Estimates from a network trained on simulations for possibly hypothetical materials (not simulated directly).

Formula  Symmetry  Theory  Remark  Estimated band gap [eV]
sodium aluminum tin nitride NaAlSnN<sub>2</sub>  R3m, No. 160  ML-HSE06 hybrid DFT  -  2.3
C3H7NNiO7  P212121  ML-HSE06 hybrid DFT  -  5.6
Cs-Rh-Sn compound Cs<sub>2</sub>Rh<sub>2</sub>Sn  Fdd2, No. 43  ML-HSE06 hybrid DFT  -  0.3
francium zirconium iodide Fr<sub>2</sub>ZrI<sub>6</sub>  R-3, No. 148  ML-HSE06 hybrid DFT  -  2.7
thallium chromium protactinium selenide Tl<sub>3</sub>Cr<sub>2</sub>PaSe<sub>6</sub>  C2/m, No. 12  ML-HSE06 hybrid DFT  -  0.0
nickel copper selenide NiCuSe<sub>2</sub>  R-3m, No. 166  ML-HSE06 hybrid DFT  -  0.0
Ce<sub>2</sub>H<sub>2</sub>SeTe  P-3m1, No. 164  ML-HSE06 hybrid DFT  -  2.1
Al<sub>8</sub>Ca<sub>8</sub>N<sub>24</sub>Si<sub>7</sub>V  P1, No. 1  ML-HSE06 hybrid DFT  -  2.6
tin iridium telluride SnIrTe  P2<sub>1</sub>/c, No. 14  ML-G0W0 with spin-orbit coupling  -  0.8
F<sub>7</sub>GeTa  P2<sub>1</sub>/m, No. 11  ML-HSE06 hybrid DFT  -  5.9
FN<sub>3</sub>Sr  P4/nmm, No. 129  ML-HSE06 hybrid DFT  -  5.3
thulium copper fluoride TmCuF<sub>6</sub>  I4/mmm, No. 139  ML-HSE06 hybrid DFT  4f levels left out  3.4